# Learned estimates of DFT results for real and hypothetical materials

At the ML-r2SCAN level, Ca7Mn2O21Zr6 [R3c] shows a max. atomic moment of 4.1 μ_B.